# Estimates from a network trained on simulations for real and hypothetical materials (not first-principles results)

Compound, Symmetry, Method, Predicted bandgap energy [eV]
FeAu2O4, "C2/c, No. 15", ML-GW (G₀W₀@r²SCAN), 0.76
Na4TaRhO6, C2221, ML-HSE06, 4.05
Bi3InS6, "P21/m, No. 11", ML-GW (G₀W₀@r²SCAN), 1.74
Ag2BeGeSe4, I-4, ML-HSE06, 1.75
Sr3GdRhO6, "R32, No. 155", ML-DD-RSH-CAM with spin-orbit coupling, 5.17
Li2CuCl4, Imma, ML-HSE06, 2.64
K2Ba4SbAsO2, "Cmcm, No. 63", ML-HSE06, 1.26
Ca2Ir3O9, "Im-3, No. 204", ML-HSE06, 0.03
Cd4Si4SbAs6P, "P-1, No. 2", ML-G0W0 with spin-orbit coupling, 1.36
AgSbV2O7, "Ibca, No. 73", ML-HSE06, 2.31
CdIn2HfN4, "I-42m, No. 121", ML-QSGW, 2.17
Ba2SrFeO6, "Fm-3m, No. 225", ML-HSE06, 0.00